Machine-learning estimates, not calculations

1. monoclinic hafnium(IV) oxide (space group No. 14), defect pair of a C-for-Hf substitution and a Na interstitial: ML-predicted hybrid DFT (HSE06) (remark: shallow levels aren't counted) (5-/3-) thermodynamic transition level above the valence band edge 5.5 eV